Estimates for ideal, clean interfaces

According to ML-predicted r2SCAN+rVV10, the tetragonal Hf3Ge2(100)/rock-salt KH(110) interface (remark: this method failed a lab check: work of separation) has a work of separation of 1.02 J/m².
At the ML-predicted r2SCAN+rVV10 level, the hexagonal Ta5N6(0001)/trigonal BeF2(10-10) interface (remark: this method failed a lab check: work of separation) shows a work of separation of 1.52 J/m².
According to ML-predicted r2SCAN+rVV10, the hexagonal PdTe(10-10)/tetragonal BiOCl(001) interface (remark: this method failed a lab check: work of separation) has a work of separation of 0.2 J/m².
At the ML-predicted r2SCAN+rVV10 level, a Ga(010) coating on Sn-terminated Zr2SnC(0001) (remark: this method has passed no lab check, and failed one on pairs that react) shows a work of separation of 1.85 J/m².
At the ML-predicted r2SCAN+rVV10 level, an Ir(111) coating on Nb2C(01−11) (remark: this method has passed no lab check, and failed one on pairs that react) shows a work of separation of 4.9 J/m².
At the ML-predicted r2SCAN+rVV10 level, a Tl(0001) coating on corundum-type Ga2O3(11−20) (remark: this method failed a lab check: a work of adhesion's change between two substrates) shows a work of separation of 0.67 J/m².
According to ML-predicted r2SCAN+rVV10, the orthorhombic CaSO4(001)/rhombohedral KHoS2(0001) interface has a work of separation of 0.23 J/m².
At the ML-predicted r2SCAN+rVV10 level, P63/mmc Lu(10-11) on Fm-3m Be2C(111) (remark: this method failed a lab check: work of separation) shows a work of separation of 1.47 J/m².
At the ML-predicted r2SCAN+rVV10 level, C2/m TaTe2(20-1) on I4/mcm Mo2B(101) shows a work of separation of 1.75 J/m².
According to ML-predicted r2SCAN+rVV10, a Ru(0001) coating on SrMoO3(110) (remark: this method has passed no lab check, and failed one on pairs that react) has a work of separation of 2.3 J/m².
According to ML-predicted r2SCAN+rVV10, the tetragonal Sn(100)/body-centered tetragonal In(110) interface has a work of separation of 0.9 J/m².
According to ML-predicted r2SCAN+rVV10, the cubic Mg2Ge(110)/orthorhombic LaFeO3(100) interface has a work of separation of 1.66 J/m².
At the ML-predicted r2SCAN+rVV10 level, I4/mmm HfH2(101) on R32 Ni3Se2(10-11) shows a work of separation of 1.85 J/m².
According to ML-predicted r2SCAN+rVV10, Fm-3m Ca(100) on P41212 SiO2(001) (remark: this method failed a lab check: work of separation) has a work of separation of 2.97 J/m².
According to ML-predicted r2SCAN+rVV10, P42/mnm RuO2(100) on P-62m Pd2Si(10-10) has a work of separation of 2.23 J/m².
At the ML-predicted r2SCAN+rVV10 level, the monoclinic Ir4Si5(10-1)/bcc W(100) interface shows a work of separation of 4.6 J/m².
At the ML-predicted r2SCAN+rVV10 level, the L12 NbRh3(111)/cubic RuAl(111) interface shows a work of separation of 4.49 J/m².
At the ML-predicted r2SCAN+rVV10 level, the β-Mo2N(001)/cubic TiRu(110) interface shows a work of separation of 4.15 J/m².
At the ML-predicted r2SCAN+rVV10 level, the cubic ThN(110)/orthorhombic Nb2C(100) interface shows a work of separation of 4.25 J/m².
According to ML-predicted r2SCAN+rVV10, a Pb(001) coating on NiSi2(110) (remark: this method has passed no lab check, and failed one on pairs that react) has a work of separation of 1.12 J/m².
At the ML-predicted r2SCAN+rVV10 level, the γ′-Cu3Al(001)/cubic MgPd(100) interface shows a work of separation of 3.14 J/m².
At the ML-predicted r2SCAN+rVV10 level, the tetragonal TiAl3(001)/tetragonal ZrH2(101) interface shows a work of separation of 2.77 J/m².
At the ML-predicted r2SCAN+rVV10 level, P-3m1 La2O3(0001) on P4/mmm K2PdCl4(100) shows a work of separation of 0.36 J/m².
According to ML-predicted r2SCAN+rVV10, the cubic Ir(110)/cubic ZrRu(100) interface has a work of separation of 5.59 J/m².
According to ML-predicted r2SCAN+rVV10, the fcc Rh(110)/triclinic Nb2Se9(010) interface (remark: this method failed a lab check: work of separation) has a work of separation of 2.55 J/m².
According to ML-predicted r2SCAN+rVV10, R-3 ZnPtF6(12-32) on P-4m2 InGaSb2(001) [zincblende (100)] has a work of separation of 0.98 J/m².
According to ML-predicted r2SCAN+rVV10, the rock-salt TbTe(100)/bcc Mo(110) interface has a work of separation of 2.18 J/m².
According to ML-predicted r2SCAN+rVV10, the α-MoGe2(101)/orthorhombic Ge2ON2(110) interface (remark: this method failed a lab check: work of separation) has a work of separation of 1.86 J/m².
According to ML-predicted r2SCAN+rVV10, the hexagonal Nb3S4(10-10)/orthorhombic YSi(111) interface has a work of separation of 2 J/m².
At the ML-predicted r2SCAN+rVV10 level, I4/mmm In(101) on F-43m BeS(100) (remark: this method failed a lab check: work of separation) shows a work of separation of 0.65 J/m².
According to ML-predicted r2SCAN+rVV10, Pm-3m LiTl(110) on Pm-3m HfIr3(111) has a work of separation of 2.77 J/m².
At the ML-predicted r2SCAN+rVV10 level, the antiperovskite Ti3InN(100)/hexagonal Li3P(0001) interface (remark: this method failed a lab check: work of separation) shows a work of separation of 1.29 J/m².